A fitted model's guesses for real and hypothetical materials (not first-principles results):

ML-r²SCAN+rVV10 gives VTe2 (space group P4332, #212) a mean linear thermal expansion at 300 K of 13.9 ppm/K.

ML-r²SCAN gives BaRhTeO6 (space group P312, #149) an electronic permittivity of 4.64.

ML-r²SCAN gives Li2Ta5MoRu6Pt14 (space group Immm, #71) a predicted band gap of 0.00 eV.

ML-r²SCAN predicts that Mo3Ga4Ti2 (space group C2, #5) has a plasma frequency of 2.53 eV.

ML-r²SCAN gives Ag2Ti2O5 (space group Pbcn, #60) a hole mass of 4.4 m_e.

ML-r²SCAN gives neutral Va_N in La3AuN (space group Cmcm, #63) (N-rich) a formation energy of 3.37 eV.

ML-r²SCAN gives CaCu4 (space group I4/mmm, #139) a bulk modulus of 85 GPa.

ML-r²SCAN gives a dilute Si solute in Rh a heat of solution from its element of -1.57 eV.

ML-r²SCANh predicts that CdGa2Se4 (space group I-4, #82) has a formation energy of -0.79 eV per atom.

ML-r²SCAN+rVV10 predicts that Fm-3m HoAs(100) on C2/m Pt3Si(110) (remark: this method failed a lab check) has a work of separation of 2.22 J/m².

ML-r²SCAN predicts that TiTa3Nb6 (space group P21/m, #11) has a formation energy of 0.02 eV per atom.

ML-r²SCAN gives HfScTi3V3N8 (space group Cm, #8) a bulk modulus of 253 GPa.

an ML model of a dielectric-dependent hybrid with spin–orbit coupling gives Ca0.5Pb0.5Zr0.5Hf0.5O3/SrHfO3 on BaHf0.25Ge0.75O3(001) (remark: this method failed a lab check) an electron barrier from the first layer into the second of 0.42 eV.

an ML model of the study of adsorption in HSE06+D4 (starting from r²SCAN's structures) predicts that a (010)-oriented surface of TiGe2 (space group Cmcm, #63) has an adsorption energy of H by HSE06+D4 of -0.02 eV.

ML-r²SCAN+rVV10 with HSE06 band edges gives CuTe(001) on NaF(100) (remark: this method failed a lab check) an electron barrier of 4.97 eV.

ML-r²SCAN+rVV10 gives Ti2InN(0001)/LaZn(110) (remark: this method failed a lab check) a work of separation of 2.98 J/m².

ML-r²SCAN with HSE06 band edges predicts that Ag_In in AgInO2 (space group R-3m, #166) (remark: further charges may be stable) has a transition level above valence band (+1/0) of 0.39 eV.

ML-r²SCAN gives a (130)-oriented surface of Cd2BeO3 (space group Cmc21, #36) an ionization energy of 5.78 eV.

ML-r²SCAN with HSE06's shift gives amorphous indium-arsenic-phosphorus-selenium (24 at.% In, 15 at.% As, 7 at.% P and 54 at.% Se) (remark: a learned potential made the glass; this method failed a lab check) a predicted Tauc gap of 1.43 eV.

ML-HSE predicts that a (20-21)-oriented surface of LaCuO2 (space group P63/mmc, #194) (from the bulk band edges) has an ionization energy of 5.18 eV.

ML-r²SCAN+rVV10 with HSE06 band edges gives Sb on Se's site in Sn2P2Se6 (space group P21/c) (in the growth that favours it most) (remark: further charges may be stable) a formation energy with Fermi level in mid gap of 1.00 eV.

ML-r²SCAN predicts that Cu with F in solid solution (850 K) has a free energy of segregation to grain boundaries of -0.90 eV.

ML-r²SCAN gives GdAlNb2O6 (space group P21/m, #11) a shear modulus of 99 GPa.

ML-HSE06 with spin–orbit coupling gives GaAs0.375Sb0.625/Hg0.1875Zn0.8125S0.5Se0.5 on Si(110) (remark: this method failed a lab check) an electron barrier from the first layer into the second of 0.00 eV.

ML-r²SCAN+rVV10 with HSE06 band edges gives 1L-antimonene contacted by W(111) (remark: this method failed a lab check) an electron barrier of 1.14 eV.

ML-r²SCAN+rVV10 gives amorphous O58Mg42 oxide (remark: a learned potential made the glass) a density of 3.38 g/cm³.

ML-r²SCAN+U on a learned potential's paths gives Sr migration by the vacancy mechanism in Sr7BeO8 (space group P4/mmm) (charge: 2, path: the easiest) a migration barrier of 1.20 eV.

ML-r²SCAN+rVV10 gives amorphous Ta18Ge8.1Si2.7W1.2O70.1 (remark: a learned potential made the glass) a formation energy of -2.66 eV/atom.

ML-r²SCAN and HSE06 gives Sm6NpO12 (space group R-3, #148) a static dielectric constant of 15.8.

ML-r²SCAN+U gives Fe12Sn4OF31 (space group P21/c, #14) a hole mass of 35 m_e.

ML-r²SCAN+rVV10 predicts that Ag2CdTiTe4 (space group C2/c, #15) (temperature: 300) has a mean lattice thermal conductivity with one isotope of each element at 300 K by the Boltzmann equation in r2SCAN of 0.53 W/(m K).

ML-r²SCAN predicts that the (110) surface of Na4Sc3HSi3O12 (space group P-43n) has an ionization energy of 5.00 eV.